F-43m CdTe(100) on Fm-3m HoN(100) by ML-r2SCAN+rVV10 (remark: this method failed a lab check) => work of separation 0.69 J/m^2
P6322 Ni3N(0001) on P42/mnm SnO2(110) by ML-r2SCAN+rVV10 (remark: this method failed a lab check) => work of separation 2.01 J/m^2
F-43m InSb(110) on P-4m2 CdZnTe2(100) [zincblende (110)] by ML-r2SCAN+rVV10 (remark: this method failed a lab check) => work of separation 0.87 J/m^2
P42/mnm FeF2(110) on P-3m1 HfS2(0001) by ML-r2SCAN+rVV10 (remark: this method failed a lab check) => work of separation 0.39 J/m^2
As (0001)/Ta₂C (01-11) interface, lattice match 3 by ML-r2SCAN+rVV10 (remark: this method failed a lab check) => work of separation 1.71 J/m^2
SnF₄ (001)/Ge (110) interface by ML-r2SCAN+rVV10 (remark: this method failed a lab check) => work of separation 0.60 J/m^2
TiAl₃ (112)/MgF₂ (101) interface, lattice match 2 by ML-r2SCAN+rVV10 (remark: this method failed a lab check) => work of separation 0.70 J/m^2
SrSn (001)/Cu₂ZnSiTe₄ (110) interface, lattice match 3 by ML-r2SCAN+rVV10 (remark: this method failed a lab check) => work of separation 1.02 J/m^2
Pnma YAlO3(100) on Fd-3m P(100) by ML-r2SCAN+rVV10 (remark: this method failed a lab check) => work of separation 0.94 J/m^2
hexagonal MoS₂ (0001)/TaBO₄ (110) interface by ML-r2SCAN+rVV10 (remark: this method failed a lab check) => work of separation 0.26 J/m^2
ErSb (100)/SrSe (100) interface by ML-r2SCAN+rVV10 (remark: this method failed a lab check) => work of separation 0.66 J/m^2
Ti₃InN (111)/GaAs (110) interface by ML-r2SCAN+rVV10 (remark: this method failed a lab check) => work of separation 2.44 J/m^2
C2/m Pt3Si(110) on Fm-3m Rh(111) by ML-r2SCAN+rVV10 (remark: this method failed a lab check) => work of separation 4.28 J/m^2
Sn (101)/CuBS₂ (101) interface by ML-r2SCAN+rVV10 (remark: this method failed a lab check) => work of separation 0.98 J/m^2
I4/mmm Ba4As2O(001) on P42/mnm SnO2(100), fit 2 by ML-r2SCAN+rVV10 (remark: this method failed a lab check) => work of separation 1.07 J/m^2
InSe (0001) (P6₃/mmc)/SnO (001) interface by ML-r2SCAN+rVV10 (remark: this method failed a lab check) => work of separation 0.22 J/m^2
CoSi₂ (111)/YbSi₂ (10-11) interface, lattice match 4 by ML-r2SCAN+rVV10 (remark: this method failed a lab check) => work of separation 2.25 J/m^2
F-43m TiPtSn(110) on Pnnm Ti2Se(010) by ML-r2SCAN+rVV10 (remark: this method failed a lab check) => work of separation 2.97 J/m^2
P-6m2 MoP(10-10) on Cmce Ba2PdF6(100) by ML-r2SCAN+rVV10 (remark: this method failed a lab check) => work of separation 0.50 J/m^2
HfMo₂ (111)/HfS₃ (001) interface by ML-r2SCAN+rVV10 (remark: this method failed a lab check) => work of separation 3.42 J/m^2
Na (111)/NbSb₂ (10-1) interface by ML-r2SCAN+rVV10 (remark: this method failed a lab check) => work of separation 1.18 J/m^2
TiNb₃O₆ (10-11)/YCrO₃ (001) interface by ML-r2SCAN+rVV10 (remark: this method failed a lab check) => work of separation 2.12 J/m^2
LaS (100)/CaH₂ (001) interface by ML-r2SCAN+rVV10 (remark: this method failed a lab check) => work of separation 0.72 J/m^2
Mo (111)/Mg₂Sn (111) interface by ML-r2SCAN+rVV10 (remark: this method failed a lab check) => work of separation 2.54 J/m^2
P-3m1 Pd3P2S8(0001) on F-43m ZnSe(111)B, fit 2 by ML-r2SCAN+rVV10 (remark: this method failed a lab check) => work of separation 0.24 J/m^2
Zr₅Te₆ (11-20)/TiN (100) interface by ML-r2SCAN+rVV10 (remark: this method failed a lab check) => work of separation 1.24 J/m^2
PbF₂ (111)/TlInS₂ (10-10) interface by ML-r2SCAN+rVV10 (remark: this method failed a lab check) => work of separation 0.41 J/m^2
GdTaO₄ (001)/CaMg₂As₂ (0001) interface by ML-r2SCAN+rVV10 (remark: this method failed a lab check) => work of separation 0.85 J/m^2
monoclinic HfO₂ (10-1)/Th₂N₂Te (103) interface by ML-r2SCAN+rVV10 (remark: this method failed a lab check) => work of separation 1.70 J/m^2
P-3m1 CaO2H2(0001) on P41212 MgAs4(103) by ML-r2SCAN+rVV10 (remark: this method failed a lab check) => work of separation 0.40 J/m^2
Pt₂Te₃ (0001)/BaSnF₆ (01-12) interface by ML-r2SCAN+rVV10 (remark: this method failed a lab check) => work of separation 0.23 J/m^2
P21/c La2SiO5(100) on Fm-3m Cu(100), fit 3 by ML-r2SCAN+rVV10 (remark: this method failed a lab check) => work of separation 1.08 J/m^2